Predictions of a model fitted to DFT for known or invented materials (not first-principles results):

ML-r2SCAN+rVV10 gives Ba4Sr4Ta3Sb10 in P-42m a compression modulus of 36.9 GPa.
ML-DFT (r2SCAN) gives Ba2SrYbMg in Pm-3 a compression modulus of 13.3 GPa.
ML-r2SCAN+rVV10 gives Y2AsSe in R-3m a compression modulus of 84 GPa.
ML-r2SCAN+U+rVV10 predicts that Cu₂Ge₃O₈ in No. 12 has a compression modulus of 167 GPa.
ML-DFT (r2SCAN) predicts that Li₃CaIn₇Pd in No. 31 has a compression modulus of 46.1 GPa.
ML-r2SCAN+rVV10 predicts that La₄N in No. 221 has a compression modulus of 46.0 GPa.
ML-DFT (r2SCAN) predicts that Th₂MgAlGaGe₇ in No. 160 has a compression modulus of 73 GPa.
ML-DFT (r2SCAN) gives V₂MoCu in No. 123 a compression modulus of 189 GPa.
ML-r2SCAN+rVV10 gives Y₄₂Ga₇Bi₂₇Sb₂ in No. 119 a compression modulus of 64 GPa.
ML-DFT (r2SCAN) gives Hf₄GaSn₂N₂ in No. 187 a compression modulus of 136 GPa.
ML-r2SCAN+rVV10 gives Hg₂UF₆ in No. 129 a compression modulus of 42.7 GPa.
ML-r2SCAN+rVV10 predicts that CsNa₁₁TaSb₃S₁₆ in No. 4 has a compression modulus of 22.3 GPa.
ML-r2SCAN+rVV10 predicts that HgCd₃Zn₂Te₂S₄ in No. 115 has a compression modulus of 59 GPa.
ML-DFT (r2SCAN) gives Nd₇PbRu₈O₂₄ in No. 6 a compression modulus of 195 GPa.
ML-DFT (r2SCAN) gives Mg₉Al₁₂Fe₂Os in No. 187 a compression modulus of 76 GPa.
ML-DFT (r2SCAN) gives MnNbO₃ in No. 2 a compression modulus of 162 GPa.
ML-DFT (r2SCAN) predicts that BaMgH₄ in No. 36 has a compression modulus of 34.6 GPa.
ML-DFT (r2SCAN) gives TaTi₃Nb₄Ru₆Pt₂ in No. 38 a compression modulus of 241 GPa.
ML-DFT (r2SCAN) predicts that Co4Rh3Pt in Fmm2 has a compression modulus of 227 GPa.
ML-DFT (r2SCAN) gives InGaSiF₆ in No. 156 a compression modulus of 17.5 GPa.
ML-DFT (r2SCAN) gives Mg3Si6P8 in C2/c a compression modulus of 68 GPa.
ML-DFT (r2SCAN) predicts that Na₃VO₃S in No. 161 has a compression modulus of 40.3 GPa.
ML-DFT (r2SCAN) gives La₃Al₄FeSi₂B in No. 129 a compression modulus of 78 GPa.
ML-DFT (r2SCAN) predicts that RbPO₃ (rubidium metaphosphate) in No. 14 has a compression modulus of 26.1 GPa.